Learned estimates of DFT results for known or invented materials (not calculations):

Task: estimate the ML-r2SCAN+rVV10 result for orthorhombic Ag2BaSnS4(001) covered by trigonal HfS2(0001) (remark: this method failed a lab check).
Answer: work of separation 0.24 J/m²

Task: estimate the ML-r²SCAN result for C4H8N4O2 (P-1).
Answer: mean lattice thermal conductivity with one isotope of each element at 300 K by the Boltzmann equation in r2SCAN 2.83 W/(m K)

Q: What does ML-r2SCAN with HSE06's shift give for non-crystalline SbSeS (atomic ratio Sb:Se:S = 21:44:35) (remark: a learned potential made the glass; this method failed a lab check)?
A: The predicted Tauc gap is 1.40 eV.

Task: estimate the ML-r²SCAN result for Ti in the Cu matrix (T = 800 K).
Answer: free energy of segregation to grain boundaries -0.42 eV